Output of a DFT surrogate for known or invented materials (not simulated directly).

- In<sub>0.125</sub>Al<sub>0.625</sub>Ga<sub>0.25</sub>As/AlAs heterojunction, (001) orientation, at the in-plane lattice constant of GaAs: ML-HSE06 with spin–orbit coupling (remark: this method failed a lab check) electron barrier from the first layer into the second -0.18 eV
- Al<sub>x</sub>Ga<sub>1−x</sub>N (x = 0.5625)/Cd<sub>x</sub>Zn<sub>1−x</sub>O (x = 0.1875) heterojunction, (0001) orientation, at the in-plane lattice constant of Cd<sub>0.1875</sub>Zn<sub>0.8125</sub>O: ML-HSE06 with spin–orbit coupling (remark: this method failed a lab check) electron barrier from the first layer into the second -1.28 eV
- AlAs<sub>1−x</sub>P<sub>x</sub> (x = 0.8125)/Si<sub>1−x</sub>Ge<sub>x</sub> (x = 0.25) heterojunction, (001) orientation, at the in-plane lattice constant of Si<sub>0.75</sub>Ge<sub>0.25</sub>: ML-HSE06 with spin–orbit coupling (remark: this method failed a lab check) electron barrier from the first layer into the second 0.08 eV
- GaP<sub>1−x</sub>Sb<sub>x</sub> (x = 0.1875)/In<sub>0.0625</sub>Al<sub>0.875</sub>Ga<sub>0.0625</sub>P heterojunction, (001) orientation, at the in-plane lattice constant of GaP: ML-HSE06 with spin–orbit coupling (remark: this method failed a lab check) electron barrier from the first layer into the second -0.40 eV
- In0.625Al0.3125Ga0.0625As/GaAs0.1875Sb0.8125 on In0.4375Ga0.5625As(110): ML-HSE06 with spin–orbit coupling (remark: this method failed a lab check) electron barrier from the first layer into the second 0.36 eV
- InAs<sub>1−x</sub>Sb<sub>x</sub> (x = 0.1875)/In<sub>x</sub>Al<sub>1−x</sub>As (x = 0.4375) heterojunction, (110) orientation, at the in-plane lattice constant of GaSb: ML-HSE06 with spin–orbit coupling (remark: this method failed a lab check) electron barrier from the first layer into the second 0.39 eV
- In<sub>x</sub>Ga<sub>1−x</sub>As (x = 0.3125)/In<sub>0.25</sub>Al<sub>0.75</sub>As<sub>0.5</sub>P<sub>0.5</sub> heterojunction, (001) orientation, at the in-plane lattice constant of GaAs: ML-HSE06 with spin–orbit coupling (remark: this method failed a lab check) electron barrier from the first layer into the second 0.40 eV
- GaAs0.9375P0.0625/Al0.5625Ga0.4375As on GaAs(110): ML-HSE06 with spin–orbit coupling (remark: this method failed a lab check) electron barrier from the first layer into the second 0.31 eV
- GaAs<sub>1−x</sub>P<sub>x</sub> (x = 0.1875)/InP heterojunction, (001) orientation, at the in-plane lattice constant of GaAs: ML-HSE06 with spin–orbit coupling (remark: this method failed a lab check) electron barrier from the first layer into the second -0.24 eV
- In<sub>0.1875</sub>Ga<sub>0.8125</sub>As<sub>0.6875</sub>Sb<sub>0.3125</sub>/In<sub>x</sub>Al<sub>1−x</sub>P (x = 0.3125) heterojunction, (001) orientation, at the in-plane lattice constant of InP: ML-HSE06 with spin–orbit coupling (remark: this method failed a lab check) electron barrier from the first layer into the second 0.26 eV
- ZnSe0.75Te0.25/AlP on ZnS0.9375Te0.0625(110): ML-HSE06 with spin–orbit coupling (remark: this method failed a lab check) electron barrier from the first layer into the second -0.31 eV
- In<sub>x</sub>Ga<sub>1−x</sub>As (x = 0.3125)/Si<sub>1−x</sub>Ge<sub>x</sub> (x = 0.8125) heterojunction, (001) orientation, at the in-plane lattice constant of Ge: ML-HSE06 with spin–orbit coupling (remark: this method failed a lab check) electron barrier from the first layer into the second 0.30 eV
- Si0.46875Ge0.53125/Si0.40625Ge0.59375 on Si0.78125Ge0.21875(110): ML-HSE06 with spin–orbit coupling (remark: this method failed a lab check) electron barrier from the first layer into the second 0.02 eV
- In0.125Al0.875As/In0.5625Al0.4375P on GaAs(001): ML-HSE06 with spin–orbit coupling (remark: this method failed a lab check) electron barrier from the first layer into the second 0.03 eV
- Si<sub>0.6875</sub>Ge<sub>0.25</sub>Sn<sub>0.0625</sub>/Si<sub>1−x</sub>Sn<sub>x</sub> (x = 0.0625) heterojunction, (001) orientation, at the in-plane lattice constant of Si: ML-HSE06 with spin–orbit coupling (remark: this method failed a lab check) electron barrier from the first layer into the second -0.09 eV
- Al<sub>x</sub>Ga<sub>1−x</sub>As (x = 0.1875)/Al<sub>x</sub>Ga<sub>1−x</sub>As (x = 0.875) heterojunction, (001) orientation, at the in-plane lattice constant of GaAs: ML-HSE06 with spin–orbit coupling (remark: this method failed a lab check) electron barrier from the first layer into the second 0.03 eV